# Learned estimates of DFT results (not first-principles results)

Calculations on Pa3Tc2PdSn3 (P-3m1) with ML-r2SCAN, from the Fermi surface yield a mean plasma frequency of 2.07 eV.
Calculations on crystalline Ta3HfN4/a-HfO2 with ML-DFT (r2SCAN) (remark: a learned potential made the glass; this method failed a lab check) yield an effective gate work function φm,eff of 4.45 eV.
With ML-DFT (r2SCAN), we obtain for the (105) face of stannic sulfide (SnS2) (I-42d) a surface energy per unit area of 0.42 J/m2.
Calculations on C in Pt at 400 K with ML-DFT (r2SCAN) yield a free energy of grain boundary segregation of -0.40 eV.